Machine-learning estimates, not calculations

estimated HSE06 hybrid DFT run on ordered Hf0.5Zr0.5O2 (Pc, no. 7), C_Hf–Na_Zr complex, an ordered alloy (remark: shallow levels aren't counted) finished: ε(3−/5−) − E_v = 4.89 eV
ML-estimated r2SCAN meta-GGA run on tetragonal ZrO2, O-vacancy-assisted migration of O-site C, +2 charge state finished: migration barrier = 1.61 eV
ML-predicted HSE06 hybrid DFT run on zircon-type HfSiO4, migration of the Cd interstitial, neutral finished: migration barrier = 0.37 eV
ML-predicted r2SCAN meta-GGA run on C54 TiSi2, Ti-vacancy-assisted migration of Ti-site I finished: migration barrier = 4.29 eV
estimated HSE06 hybrid DFT run on 2H-MoS2 (P6_3/mmc, no. 194), Sn_Mo–V_S complex finished: E_bind (positive means attraction) for neutral defects = 0.76 eV
ML-estimated r2SCAN meta-GGA run on bixbyite Sc2O3, migration of the Ge interstitial, +4 charge state finished: migration barrier = 2.09 eV
estimated HSE06 hybrid DFT run on wurtzite GaN (P6_3mc, no. 186), F_N–Si_N complex finished: E_bind (positive means attraction) for neutral defects = 2.07 eV
ML-estimated HSE06 hybrid DFT run on beta-Ga2O3 (C2/m), Mg on Ga's site next to P on O's site (remark: shallow levels aren't counted) finished: ε(2+/0) − E_v = 2.44 eV
ML-HSE06 hybrid DFT run on rutile SnO2 (P4_2/mnm, no. 136), As_O–Ta_Sn complex finished: E_bind (positive means attraction) for As_O⁵⁺ + Ta_Sn⁺ → (As_O–Ta_Sn)⁶⁺ = -1.1 eV
ML-r2SCAN meta-GGA run on 4H-SiC, Si-vacancy-assisted migration of Si-site W, +1 charge state finished: migration barrier = 5.29 eV
ML-HSE06 hybrid DFT run on baddeleyite-type HfO2, Br_O–Sc_Hf complex finished: E_bind (positive means attraction) for E_F at midgap = 0.72 eV
surrogate HSE06 hybrid DFT run on Si3N4 (P63/m), Sb migration by the interstitial mechanism, β-phase, charge +3 finished: migration barrier = 0.37 eV
ML-predicted r2SCAN meta-GGA run on WSe2 (P63/mmc), In migration by the interstitial mechanism, bulk 2H, charge +1 finished: migration barrier = 1.38 eV
estimated HSE06 hybrid DFT run on h-BN (P6_3/mmc, no. 194), H_i–K_i complex (remark: shallow levels aren't counted) finished: E_c − ε(2+/0) = 3.85 eV
ML-estimated HSE06 hybrid DFT run on bixbyite In2O3, Ga_O–Mn_i complex finished: E_bind (positive means attraction) for Ga_O⁵⁺ + Mn_i²⁺ → (Ga_O–Mn_i)⁷⁺ = -2.13 eV
surrogate HSE06 hybrid DFT run on wurtzite ZnO (P6_3mc, no. 186), Cl_i–F_i complex finished: E_bind (positive means attraction) for Cl_i⁺ + F_i⁻ → (Cl_i–F_i)⁰ = 0.96 eV